# Values estimated by a neural network for possibly hypothetical materials

compound	space group	system	theory	remark	result
PdSr2O4	Pbam	-	ML-r²SCAN	-	wavenumber of the highest-lying longitudinal polar phonon 582 cm^-1
LaNi3O4	Pm-3m	-	ML-r²SCAN	-	theoretical density 7.07 g/cm^3
KPF6	Pm	-	ML-r²SCAN	-	electron Fröhlich coupling constant 5.7
Cs3KCd2Sn2	Pm	-	ML-r2SCAN shifted to the HSE06 gap	-	long-wavelength birefringence 0.65
ZrVGe2	Pbam	-	ML-r²SCAN	-	spin polarization ratio at the Fermi energy (absolute value) 0.0 %
TcTi15N8	Imm2	-	ML-r²SCAN	-	ρ0λ product 24.6 ×10⁻¹⁶ Ω m²
Pb2BS3Br	P321	point defect S_Br	ML-r2SCAN with HSE06 band edges	further charges may be stable	(+/0) thermodynamic transition level below the conduction band edge 2.32 eV
Ca2Cd2Ga3Bi9Te22	P3	-	ML-HSE06	-	below-gap reflectance 0.325